Neural-network predictions for real and hypothetical materials (not simulated directly)

Compound, Symmetry, System, Functional, Remark, Result
ordered Sc₀.₁₂₅Ga₀.₈₇₅N, Cm, "V_N, under the most favorable growth conditions for the defect", ML-r2SCAN with HSE06 band edges, further charges may be stable, ΔH_f (E_F = E_VBM + E_g/2) 1.3 eV
glassy (Ga₀.₉₂B₀.₀₈)₂O₃, -, -, ML-r2SCAN+rVV10, a learned potential made the glass, ΔE_f -2.0 eV per atom
Al, -, Ba as a dilute alloying solute, ML-r2SCAN meta-GGA, -, enthalpy of dissolution of the solute from its elemental form 3.2 eV
ordered SrZr₀.₅Ti₀.₅O₃, P4mm, "Bi_Sr, under the most favorable growth conditions for the defect", ML-r2SCAN with HSE06 band edges, further charges may be stable, ΔH_f (E_F = E_VBM + E_g/2) -0.5 eV
Hf₅Ga₃/GaN(000-1) interface, -, -, ML-r2SCAN with HSE06 band edges, this method failed a lab check, electron Schottky barrier 0.8 eV
MoNi on top of a-Al₂O₃, -, -, ML-r2SCAN meta-GGA, a learned potential made the glass; this method failed a lab check, "effective gate work function φ_m,eff 4.3 eV"
La₃MgCu, Cm, -, ML-r2SCAN meta-GGA, -, Drude plasma energy ħΩ_p 2.0 eV
CaCN₂(01-12) contacted by Hf(0001), -, -, ML-r2SCAN+rVV10 with HSE06 band edges, this method failed a lab check, electron Schottky barrier 1.6 eV